Machine-learning estimates, not calculations

rhombohedral lanthanum aluminum oxide, interstitial Au (Au_{i}) diffusion, -1 charge state; surrogate DFT-r2SCAN; migration barrier: 1.13 eV
cuprite dicopper oxide, Si-F pair (Si_{Cu}–F_{O}); ML-estimated DFT-HSE06; pair binding energy ((F_{O}-Si_{Cu})^• from F_{O}^× + Si_{Cu}^•, positive = bound): 0.24 eV
CuAu-type InGaAs2, S-Ca pair (S_{As}–Ca_{Ga}), modeled as an ordered alloy; surrogate DFT-HSE06; pair binding energy ((Ca_{Ga}-S_{As})^× from Ca_{Ga}′ + S_{As}^•, positive = bound): 0.75 eV
theta-aluminium oxide, Y-F pair (Y_{Al}–F_{O}); estimated DFT-HSE06; pair binding energy (neutral pair from neutral constituents, positive = bound): 0.79 eV
zinc-blende GaAs (F-43m), Ba on Ga's site next to interstitial F; surrogate DFT-HSE06; pair binding energy ((Ba_{Ga}-F_{i})′′ from Ba_{Ga}′ + F_{i}′, positive = bound): 0.25 eV
monoclinic hafnium dioxide, vacancy-N pair (V_{O}–N_{O}); surrogate DFT-HSE06 (remark: shallow levels aren't counted); trap level Et − Ev (+1/+4): 1.31 eV
monoclinic hafnium zirconate (Pc, No. 7), Mg-Fe pair (Mg_{Hf}–Fe_{Hf}), modeled as an ordered alloy; ML-DFT-HSE06; pair binding energy ((Fe_{Hf}-Mg_{Hf})′ from Fe_{Hf}^× + Mg_{Hf}′, positive = bound): 0.64 eV
Si3N4 (P63/m), Ag migration by the interstitial mechanism, β-phase, charge +2; ML-DFT-r2SCAN; migration barrier: 0.16 eV
BN (F-43m), Fe on B's site next to W on B's site; ML-estimated DFT-HSE06; pair binding energy ((Fe_{B}-W_{B})^•• from Fe_{B}^× + W_{B}^••, positive = bound): 0.81 eV
2H-tungsten disulphide, Zn-O pair (Zn_{W}–O_{S}); ML-DFT-HSE06 (remark: shallow levels aren't counted); trap depth Ec − Et (−3/−2): 0.36 eV
tetragonal SrTiO3 (I4/mcm), Sn on Ti's site next to interstitial Li; surrogate DFT-HSE06; pair binding energy (neutral pair from neutral constituents, positive = bound): -0.12 eV
wurtzite AlN (P63mc), P on N's site next to Sc on Al's site; surrogate DFT-HSE06 (remark: shallow levels aren't counted); trap level Et − Ev (+2/+3): 0.37 eV
β-gallia, F-Fe pair (F_{i}–Fe_{Ga}); ML-estimated DFT-HSE06; pair binding energy ((Fe_{Ga}-F_{i})^• from Fe_{Ga}^• + F_{i}^×, positive = bound): 0.31 eV
cubic BAs (F-43m), As on B's site next to interstitial Li; estimated DFT-HSE06 (remark: shallow levels aren't counted); trap level Et − Ev (−1/0): 1.74 eV
zincblende zinc(II) sulfide (F-43m, No. 216), Sn-Se pair (Sn_{Zn}–Se_{S}); surrogate DFT-HSE06; pair binding energy (EF at the CBM, positive = bound): 0.28 eV
indium(III) phosphide, Fe-B pair (Fe_{In}–B_{In}); estimated DFT-HSE06 (remark: shallow levels aren't counted); trap level Et − Ev (−1/0): 0.74 eV
4H-carborundum, Li-Si pair (Li_{i}–Si_{C}); estimated DFT-HSE06; pair binding energy ((Si_{C}-Li_{i})^• from Si_{C}^× + Li_{i}^•, positive = bound): 0.36 eV
gallium(III) nitride, Ta-Be pair (Ta_{Ga}–Be_{Ga}); estimated DFT-HSE06; pair binding energy ((Be_{Ga}-Ta_{Ga})^• from Be_{Ga}′ + Ta_{Ga}^••, positive = bound): 1.09 eV
c-indium sesquioxide, Ca-Be pair (Ca_{In}–Be_{In}); surrogate DFT-HSE06; pair binding energy ((Be_{In}-Ca_{In})^•• from Be_{In}^• + Ca_{In}^•, positive = bound): 1.06 eV
germanium, Li-Li pair (Li_{i}–Li_{i}); surrogate DFT-HSE06; pair binding energy (neutral pair from neutral constituents, positive = bound): 0 eV
rutile germanium oxide (P42/mnm, No. 136), vacancy-Sn pair (V_{Ge}–Sn_{Ge}); ML-DFT-HSE06 (remark: shallow levels aren't counted); trap level Et − Ev (+1/+2): 0.06 eV
orthorhombic disilicon dinitride oxide, interstitial Sn (Sn_{i}) diffusion, neutral; ML-predicted DFT-r2SCAN; migration barrier: 0.86 eV
zircon-type hafnium orthosilicate, interstitial Mo (Mo_{i}) diffusion, neutral; ML-DFT-HSE06; migration barrier: 0.97 eV
α-quartz silicon dioxide (P3221, No. 154), K-Sn pair (K_{i}–Sn_{Si}); surrogate DFT-HSE06 (remark: shallow levels aren't counted); trap level Et − Ev (−1/+1): 4.98 eV
monoclinic indium gallium zinc oxide (P2/m, No. 10), F-As pair (F_{O}–As_{Zn}), modeled as an ordered alloy; ML-DFT-HSE06; pair binding energy ((As_{Zn}-F_{O})^•• from As_{Zn}^• + F_{O}^•, positive = bound): -0.28 eV
ZrSiO4 (I41/amd), Cd on Zr's site next to Fe on Zr's site; estimated DFT-HSE06 (remark: shallow levels aren't counted); trap level Et − Ev (0/+1): 0.51 eV
zinc(II) oxide, vacancy-assisted diffusion of substitutional P on O sites, +1 charge state; estimated DFT-HSE06; migration barrier: 1.86 eV
cubic diamond (carbon), Na-S pair (Na_{i}–S_{C}); surrogate DFT-HSE06 (remark: shallow levels aren't counted); trap level Et − Ev (+2/+3): 0.88 eV
rutile stannic oxide, interstitial C (C_{i}) diffusion, neutral; ML-DFT-HSE06; migration barrier: 1.71 eV
monoclinic zirconium oxide, N-C pair (N_{i}–C_{O}); estimated DFT-HSE06; pair binding energy ((C_{O}-N_{i})′′′′ from C_{O}′′ + N_{i}′′, positive = bound): -0.76 eV
gallium(III) phosphide, Cl-Mn pair (Cl_{i}–Mn_{Ga}); estimated DFT-HSE06; pair binding energy (EF at the CBM, positive = bound): 0.13 eV
2H-tungsten(IV) selenide (P63/mmc, No. 194), Ta-Mg pair (Ta_{W}–Mg_{W}); ML-DFT-HSE06 (remark: shallow levels aren't counted); trap level Et − Ev (−2/−1): 0.9 eV